Values estimated by a neural network:

| Formula | Symmetry | Method | Remark | top zone-centre optical mode [cm⁻¹] |
|---|---|---|---|---|
| In7CoCu4Te16 | P-31m | ML-r²SCAN | without LO-TO splitting | 200 |
| Mg6Bi3As | R-3 | ML-r2SCAN+rVV10 | without LO-TO splitting | 290 |
| Mn2Fe3RhF16 | R-3 | ML-r2SCAN+U | without LO-TO splitting | 599 |
| Sc2OSe2 | C2/m | ML-r²SCAN | without LO-TO splitting | 594 |
| Nd2AgAuSe2O2 | Pmmm | ML-r²SCAN | without LO-TO splitting | 496 |
| NH4MnP3O6 | P-3m1 | ML-r²SCAN | without LO-TO splitting | 3113 |
| NaY2Al7C7 | R3m | ML-r²SCAN | without LO-TO splitting | 781 |
| SrZn2As2 | Cmmm | ML-r²SCAN | without LO-TO splitting | 221 |
| K7RbGa7IrO19 | Cm | ML-r2SCANh | without LO-TO splitting | 841 |
| F2C6H2O4·2H2O | C2/m | ML-r²SCAN | without LO-TO splitting | 3477 |
| Ni7(TeO3)6I2 | R-3 | ML-r2SCAN+U | without LO-TO splitting | 801 |
| Hf7SnO15 | P21 | ML-r²SCAN | without LO-TO splitting | 804 |
| Al3Ga6Bi3BN13 | P-1 | ML-r²SCAN | without LO-TO splitting | 1041 |
| KCa(CO3)Cl | P-6m2 | ML-r²SCAN | without LO-TO splitting | 1486 |
| AlO(OH) (aluminum oxyhydroxide) | P21/m | ML-HSE | without LO-TO splitting | 3453 |
| MgPbTi2O6 | P1 | ML-r2SCAN+U | without LO-TO splitting | 758 |